Estimates, from a fitted model

For each compound: ML-estimated energy gap [eV]; ML-estimated modulus of rigidity [GPa]; ML-estimated static permittivity
Lu2O2(CN2): 4.85 35.1 10
Rb4GeS4: 3.17 7.6 7.2
Ce4CoMgO8: 2.35 60 21
Sn0.8Ge0.2Se: 0.90 16.8 33
Rb5Te3: 1.46 8.0 8
PbS0.48Se0.52: 0.28 27.8 200
phosphorus monoxide: 4.95 11.4 4.7
Pb2ScIrO6: 0.42 52 46
LiMgP0.94V0.06O4: 4.86 61 7.1
CrSnH2O4: 2.77 50 11
ZnCuSeF: 2.32 22.3 15
Si0.04Ga0.96Sb: 0.73 33.2 16
Sr3P2S9: 3.47 17.1 9
Tm0.3Gd0.7CrO3: 3.13 106 21
K2MnSi3Se8: 2.49 10.9 9
Ti0.2Sb0.8S2: 1.37 19.1 90
Y0.8La0.2F3: 9.65 47.2 10
KGd4Te6: 1.26 18.7 16
Sm2.88Eu0.12BS3O3 [No. 2]: 2.36 42.6 17
CuH8I2N2Cl2: 2.12 7.4 5.5
RbLaP4O12: 7.80 27.6 6.9
Rb2Pd0.95Pb0.05Cl6: 1.91 7.4 6.3
Sr2ZnCo2S2O2: 1.44 41.6 16
Lu3SrHF10: 9.46 42.4 9
Ga0.1Bi1.9Se3: 0.64 18.0 80
NaY3GeS7: 2.78 31.5 15
CuIrPS4: 1.66 28.9 11
Cd0.5Zn0.65S0.5Se0.35: 1.90 24.0 12
CsHf1.4W0.6O6: 3.58 52 16
Cu2Pb0.99Sr0.01O2: 1.80 21.2 18
AlC3NSeOCl5: 3.86 4.75 3.8
Ca4BiLa3O10: 3.60 49.2 28